# Surrogate-model predictions for known or invented materials

We ran ML-HSE06 + SOC on the Ga<sub>0.9375</sub>In<sub>0.0625</sub>Sb/In<sub>0.3125</sub>Ga<sub>0.6875</sub>As<sub>0.3125</sub>Sb<sub>0.6875</sub> heterojunction, (001) orientation, at the in-plane lattice constant of InAs (remark: this method failed a lab check) and found that its conduction band offset E<sub>c</sub>(In<sub>0.3125</sub>Ga<sub>0.6875</sub>As<sub>0.3125</sub>Sb<sub>0.6875</sub>) − E<sub>c</sub>(In<sub>0.0625</sub>Ga<sub>0.9375</sub>Sb) is -0.35 eV.
We ran an ML model of a dielectric-dependent hybrid + SOC on the β-AlGa<sub>0.75</sub>In<sub>0.25</sub>O<sub>3</sub>/β-Al<sub>1.5</sub>In<sub>0.25</sub>Ga<sub>0.25</sub>O<sub>3</sub> heterojunction, (010) orientation, at the in-plane lattice constant of β-AlIn<sub>0.5</sub>Ga<sub>0.5</sub>O<sub>3</sub> (remark: this method failed a lab check) and found that its valence band offset E<sub>v</sub>(β-AlIn<sub>0.25</sub>Ga<sub>0.75</sub>O<sub>3</sub>) − E<sub>v</sub>(β-Al<sub>1.5</sub>In<sub>0.25</sub>Ga<sub>0.25</sub>O<sub>3</sub>) is 0.13 eV.
When the (11-20) surface of Ir<sub>2</sub>PdGe (space group P-6m2) is calculated with ML-DFT-r2SCAN, the WF is 4.93 eV.
We ran ML-r²SCAN+rVV10 with HSE06 band edges on P21/m MoTe2(001) on P-3m1 La2O2S(0001) (remark: this method failed a lab check) and found that its electron barrier height is 3.05 eV.